Compound, Symmetry, Case, Functional, Barrier height for migration [eV]
Y3PdPt2, Cmmm, "Y migration by the vacancy mechanism, path: the easiest", ML-r2SCAN on a learned potential's paths, 0.9
Mg₂Ni₃Ge (magnesium nickel germanide), R-3m, "Ni vacancy migration, path: the easiest", ML-r2SCAN on a learned potential's paths, 1.3